Rough figures, taken from calculations and perturbed at random

HfO2, interstitially diffusing N carrying total charge -3, monoclinic; approximate r2SCAN (remark: The r2SCAN search in 96 sites also met a path whose top is at only about 1.3 eV); migration barrier (within the (1 0 0) plane): 2.85 eV
baddeleyite (ZrO2), substitutional Ge on the Zr sublattice paired with Nb on the Zr site; approximate HSE06; binding energy, neutral complex from neutral partners: 0.29 eV
silicon, first-neighbour pair formed by Ga occupying one Si site and a vacancy left by a missing Si atom; approximate HSE06; binding energy of the +1 complex: 2.01 eV
alpha-Al2O3 (R-3c), Si_Al-V_Al pair; approximate HSE06 (remark: Si_Al–v_Al(-4) may not be converged; Si_Al–v_Al can rearrange into a lower defect); transition level above valence band (-2/-4): 8.45 eV
rhombohedral LaAlO3, Ca on La's site next to Mg on Al's site; approximate HSE06 (remark: the host may rearrange around Ca_La–Mg_Al(+1)); (+1/0) level measured from the valence band maximum: 0.65 eV
zinc-blende InP, Cd substituting for In next to Sn in place of one In atom; approximate HSE06; binding energy (positive if they attract) (between neutral defects): 1.17 eV
monoclinic Ga2O3, N substituting for O with the O monovacancy as its nearest neighbour; approximate HSE06; stabilization energy of the pair in N_O(+1) + v_O(+2) → N_O–v_O(+3): -0.64 eV
hexagonal La2O3, O atom at an interstitial site beside Al replacing a La atom; approximate HSE06; transition level above valence band (0/-2): 1.73 eV
HfSiO4 (I41/amd), He interstitial in the 0 charge state, zircon-type; approximate r2SCAN; kinetic barrier to long-range diffusion (along [0 0 1]): 0.16 eV
BAs (F-43m), interstitial Sn atom in charge state 0, zinc-blende; approximate r2SCAN; migration enthalpy (in all three dimensions): 2.66 eV
bulk hexagonal BN, N on B's site next to Si on B's site; approximate HSE06; energy gain upon N_B(+1) + Si_B(+1) → N_B–Si_B(+2): -1.45 eV
bixbyite In2O3 (Ia-3), nearest-neighbor pair of a hydrogen interstitial and substitutional tin on the indium sublattice; approximate HSE06; binding energy in the neutral charge state: -0.57 eV
wurtzite GaN, In_Ga-V_Ga pair; approximate HSE06 (remark: In_Ga–v_Ga can rearrange into a lower defect); position of the 0/-1 level above the VBM: 1 eV
MgO (Fm-3m), B at a site normally held by Mg immediately neighbouring F at a site normally held by O; approximate HSE06 (remark: B_Mg–F_O(-2) can rearrange into a lower defect; B_Mg–F_O can rearrange into a lower defect; at or just beyond a band edge in HSE06); -1/-2 ionization level above the VBM: 6.68 eV
InGaZnO4 (P2/m), N occupying one O site with a single Li atom replacing Zn as its nearest neighbour, an ordered alloy; approximate HSE06 (remark: the host may rearrange around Li_Zn–N_O(+6); Li_Zn–N_O(+6) may not be converged; N_O(+5) may not be converged); fixed-charge binding energy (q = +6): 0.81 eV
alpha-quartz SiO2 (P3221), C on Si's site next to a vacancy of O; approximate HSE06; CBM-referenced depth of ε(-1/-2): 0.07 eV